compound & symmetry & theory & remark & estimated E$_{g}$ [eV] \\
\hline
MnInGa$_{2}$Cu$_{4}$S$_{8}$ & P1, no. 1 & ML-HSE06 & - & 0.07 \\
Ba$_{2}$Ca$_{2}$BiSb & P4mm, no. 99 & ML-HSE06 & - & 0.39 \\
Cs$_{2}$KV$_{3}$F$_{12}$ & P6$_{3}$/mmc, no. 194 & ML-HSE06 & - & 3.18 \\
corundum-type Tl$_{2}$O$_{3}$ & - & ML-HSEsol & - & 0.26 \\
Dy$_{5}$Si$_{2}$BO$_{13}$ & P2$_{1}$/m, no. 11 & ML-HSE06 & 4f levels left out & 6.54 \\
Na2SiO3 & Cmc21 & ML-HSE06 & - & 5.78 \\
CaAgBiTe$_{3}$ & P2$_{1}$/m, no. 11 & ML-HSE06 & - & 1.35 \\
YBiCoS5 & P1 & ML-HSE06 & - & 0.68 \\
Cs$_{3}$KSe$_{2}$ & Ibam, no. 72 & ML-HSE06 & - & 2.71 \\
Cu$_{2}$OF$_{2}$ & Fddd, no. 70 & ML-HSE06 & - & 3.98 \\
Ba3TiGaGe2 & P1 & ML-HSE06 & - & 0.00 \\
NaIr$_{2}$Ga$_{2}$ & P4/nmm, no. 129 & ML-HSE06 & - & 0.00 \\
MnGe$_{3}$Se$_{4}$ & R3, no. 146 & ML-HSE06 & - & 1.54 \\
Tm$_{2}$GeTe$_{5}$ & P2$_{1}$/c, no. 14 & ML-HSE06 & 4f levels left out & 0.89 \\
Ba$_{3}$Ca$_{2}$TiCo$_{9}$O$_{20}$ & R$\bar{3}$, no. 148 & ML-HSE06 & - & 2.79 \\
Mn5Si2SnO10 & Fdd2 & ML-HSE06 & - & 2.40 \\